ML estimates for possibly hypothetical materials (not calculations):

With ML-r2SCAN+rVV10 with HSE06 band edges, we obtain for the Ba2ZnSb2 (011) [Ibam]/BiO2 (100) [C2/c] interface an Ev(Ba2ZnSb2) - Ev(BiO2) of 2.1 eV.
Calculations on the Rb2PtC2 (11-20) [P-3m1]/HfSe2 (0001) [P-3m1] interface with ML-r2SCAN+rVV10 with HSE06 band edges yield an Ev(Rb2PtC2) - Ev(HfSe2) of 0.8 eV.
With ML-r2SCAN+rVV10 with HSE06 band edges, we obtain for the CdAs2 (100) [I4_122]/LiF (100) [Fm-3m] interface an Ev(CdAs2) - Ev(LiF) of 5.4 eV.
Calculations on the B6P (10-11) [R-3m]/LaAlO3 (01-12) [R-3c] interface with ML-r2SCAN+rVV10 with HSE06 band edges yield an Ev(B6P) - Ev(LaAlO3) of 1.2 eV.
With ML-r2SCAN+rVV10 with HSE06 band edges, we obtain for the CuBSe2 (101) [I-42d]/ZnTe (110) [F-43m] interface an Ev(CuBSe2) - Ev(ZnTe) of 0.2 eV.
Calculations on the MgSiN2 (010) [Pna2_1]/SrF2 (110) [Fm-3m] interface with ML-r2SCAN+rVV10 with HSE06 band edges yield an Ev(MgSiN2) - Ev(SrF2) of 4.3 eV.
Calculations on the InP (110) [F-43m]/CoAl2O4 (110) [Fd-3m] interface with ML-r2SCAN+rVV10 with HSE06 band edges yield an Ev(InP) - Ev(CoAl2O4) of 1.4 eV.
With ML-r2SCAN+rVV10 with HSE06 band edges, we obtain for the XeF4 (10-2) [P2_1/c]/CuInS2 (101) [I-42d] interface an Ev(XeF4) - Ev(CuInS2) of -2.1 eV.
With ML-r2SCAN+rVV10 with HSE06 band edges, we obtain for F-43m BAs(110) on P-4m2 AlGaAs2(112) [zincblende (110)] an Ev(BAs) - Ev(AlGaAs2) of 0.5 eV.
Calculations on F-43m CdS(110) on I-42d CuInS2(110), fit 2 with ML-r2SCAN+rVV10 with HSE06 band edges yield an Ev(CdS) - Ev(CuInS2) of -0.9 eV.
Calculations on P63/mmc Na3Sb(10-10) on I4/mmm OsAl2(001) with ML-r2SCAN+rVV10 with HSE06 band edges yield an Ev(Na3Sb) - Ev(OsAl2) of -0.3 eV.
Calculations on the Si3N4 (10-10) [P6_3/m]/KPrO2 (0001) [R-3m] interface with ML-r2SCAN+rVV10 with HSE06 band edges (remark: 4f levels left out) yield an Ev(Si3N4) - Ev(KPrO2) of -2.1 eV.
With ML-r2SCAN+rVV10 with HSE06 band edges, we obtain for the MgSiN2 (010) [Pna2_1]/Ba2Bi2O5 (100) [P2_1/c] interface an Ev(MgSiN2) - Ev(Ba2Bi2O5) of -0.1 eV.
With ML-r2SCAN+rVV10 with HSE06 band edges, we obtain for the CaMg2As2 (10-11) [P-3m1]/HfSiO4 (100) [I4_1/amd] interface an Ev(CaMg2As2) - Ev(HfSiO4) of 4.8 eV.
With ML-r2SCAN+rVV10 with HSE06 band edges, we obtain for the BaF2 (111) [Fm-3m]/GaAs (100) [F-43m] interface, lattice match 2 an Ev(BaF2) - Ev(GaAs) of -5.7 eV.
Calculations on the BiNbO4 (010) [Pnna]/BN (0001) [P6_3/mmc] interface with ML-r2SCAN+rVV10 with HSE06 band edges yield an Ev(BiNbO4) - Ev(BN) of 0.9 eV.
With ML-r2SCAN+rVV10 with HSE06 band edges, we obtain for the BaZnOS (010) [Cmcm]/MoS2 (0001) [R3m] interface an Ev(BaZnOS) - Ev(MoS2) of -0.6 eV.
With ML-r2SCAN+rVV10 with HSE06 band edges, we obtain for the PrSF (001) [P4/nmm]/Ba2CaWO6 (001) [I4/m] interface (remark: 4f levels left out) an Ev(PrSF) - Ev(Ba2CaWO6) of 1.2 eV.
Calculations on the Zn3P2 (100) [P4_2/nmc]/LaAlO3 (100) [Pm-3m] interface with ML-r2SCAN+rVV10 with HSE06 band edges yield an Ev(Zn3P2) - Ev(LaAlO3) of 3.3 eV.
Calculations on Fm-3m Cs2TeBr6(100) on Pnma GeS(100) with ML-r2SCAN+rVV10 with HSE06 band edges yield an Ev(Cs2TeBr6) - Ev(GeS) of -0.8 eV.
With ML-r2SCAN+rVV10 with HSE06 band edges, we obtain for the RbI (110) [Fm-3m]/ZnSiO3 (100) [C2/c] interface an Ev(RbI) - Ev(ZnSiO3) of 1.3 eV.
With ML-r2SCAN+rVV10 with HSE06 band edges, we obtain for the SrTiO3 (110) [Pm-3m]/InF3 (0001) [R-3c] interface an Ev(SrTiO3) - Ev(InF3) of 3.7 eV.
With ML-r2SCAN+rVV10 with HSE06 band edges, we obtain for the AlN (11-20) [P6_3mc]/ZrSe3 (001) [P2_1/m] interface an Ev(AlN) - Ev(ZrSe3) of -0.7 eV.
With ML-r2SCAN+rVV10 with HSE06 band edges, we obtain for the CsH (100) [Fm-3m]/RuGa2 (010) [Fddd] interface an Ev(CsH) - Ev(RuGa2) of -1.7 eV.
Calculations on the SrCO3 (100) [Pnma]/Si (100) [Fd-3m] interface, lattice match 2 with ML-r2SCAN+rVV10 with HSE06 band edges yield an Ev(SrCO3) - Ev(Si) of -3.9 eV.
Calculations on C2/c SrGa4O7(100) on Fd-3m Si(110) with ML-r2SCAN+rVV10 with HSE06 band edges yield an Ev(SrGa4O7) - Ev(Si) of -2.9 eV.
Calculations on the SrCN2 (01-12) [R-3m]/BaSe (100) [Fm-3m] interface with ML-r2SCAN+rVV10 with HSE06 band edges yield an Ev(SrCN2) - Ev(BaSe) of -0.7 eV.
Calculations on the HfZrO4 (001) [P2_1] [ferroelectric hafnia (100)]/Cu2ZnGeSe4 (001) [I-42m] interface with ML-r2SCAN+rVV10 with HSE06 band edges yield an Ev(HfZrO4) - Ev(Cu2ZnGeSe4) of -3.8 eV.
Calculations on the HgCdTe2 (100) [P-4m2] [zincblende (110)]/ZrO2 (100) [Pca2_1] interface with ML-r2SCAN+rVV10 with HSE06 band edges yield an Ev(HgCdTe2) - Ev(ZrO2) of 3.2 eV.
With ML-r2SCAN+rVV10 with HSE06 band edges, we obtain for the CuGaTe2 (110) [I-42d]/SnO2 (110) [P4_2/mnm] interface, lattice match 2 an Ev(CuGaTe2) - Ev(SnO2) of 3.0 eV.
Calculations on P41212 TeO2(101) on Amm2 BaTiO3(100) with ML-r2SCAN+rVV10 with HSE06 band edges yield an Ev(TeO2) - Ev(BaTiO3) of 0.3 eV.
Calculations on Pnma SrSnO3(010) on R-3m RbPrSe2(10-14) with ML-r2SCAN+rVV10 with HSE06 band edges (remark: 4f levels left out) yield an Ev(SrSnO3) - Ev(RbPrSe2) of -2.3 eV.